Estimates, from a fitted model

# ML-estimated ΔH_f [eV/atom]; ML-estimated highest zone-center phonon frequency [wavenumbers]; ML-estimated thermal conductivity [W/(m K)]; ML-estimated linear thermal expansion coefficient [10⁻⁶ K⁻¹]
rhombohedral CaIrF6 (R-3, rhombohedral) | -2.59, 640, 1.74, 24.8
HgH4Br3N | -0.51, 2200, 0.66, 31.4
Cd3P | -0.10, 220, 6.5, 19.8
Na3GaH6 | -0.18, 1700, 2.27, 33.0
V0.3Ta1.7H0.94 | -0.14, 1200, 30.8, 8.1
SnCo2Cu | -0.01, 250, 63, 13.4
CuBr2O6 | -0.17, 930, 2.11, 27.7
KLuO2 | -3.08, 500, 5.8, 13.0